Estimates from a network trained on simulations for possibly hypothetical materials (not first-principles results)

We ran ML-HSE06+SOC on the interface of InGaAs (87.5% In) with Al0.125Ga0.875As0.1875Sb0.8125 (substrate: AlAs(001)) (remark: this method failed a lab check) and found that its valence band discontinuity ΔE_v (positive if higher in In0.875Ga0.125As) is -0.59 eV.

We ran ML-DFT-r2SCAN on Y5ScGaP4Rh4 (R-3m) and found that its compression modulus is 118 GPa.

When a BiMg2O4(311) slab (Fd-3m) is calculated with ML-DFT-r2SCAN, the ionization potential is 5.09 eV.

When Pb4Fe3InO4(BO3)4 (P-1) is calculated with ML-r2SCAN+U, the compression modulus is 76 GPa.

We ran ML-r2SCAN+rVV10 with HSE06 band edges on rhombohedral BiFeO3(11-20) with a tetragonal PrOI(001) overlayer (remark: 4f levels left out) and found that its valence band discontinuity ΔE_v (positive if higher in PrOI) is 0.12 eV.

When a ScNi6Ge4(0001) slab (P-6m2) is calculated with ML-DFT-PBEsol, the WF is 4.41 eV.

We ran ML-DFT-HSE06 on Co on Ga's site in CaGa2Se4 (Fddd) (remark: further charges may be stable) and found that its donor level (+/0) above E_v is 0.01 eV.

When melt-quenched amorphous tin zinc tellurium oxide (Zn/(Sn+Zn+Te) = 0.11, Te/(Sn+Zn+Te) = 0.05) is calculated with ML-r2SCAN+rVV10 (remark: a learned potential made the glass), the mass density is 6.44 g cm⁻³.

We ran ML-DFT-r2SCAN on ZnGaGeN3 (Pna2_1) and found that its estimated energy gap is 2.21 eV.

When a Zn6Fe6CoPd12Pt2(100) slab (Pm) is calculated with ML-DFT-r2SCAN, the WF is 4.55 eV.

When a neutral silicon vacancy defect (Vac_Si) in SiTb4Se8 (F-43m) (Si-rich limit) is calculated with ML-r2SCAN+rVV10, the formation energy E_f is 3.45 eV.

When NbCo2Ga/AlGaAs2(110) is calculated with ML-DFT-r2SCAN, the areal energy density of the interface is 1.62 J m-2.